Calculated results with some random noise added

Task: estimate the approximate r2SCAN result for H in interstitial configuration carrying total charge -1 in fluorite CaF2.
Answer: hopping barrier for long-range diffusion (in all three dimensions) 0.21 eV

Q: What does approximate HSE06 give for the 0 state of Pd on interstitial sites in ZrSiO4 (I41/amd) (zircon-type)?
A: The migration enthalpy (along [0 0 1]) is 0.42 eV.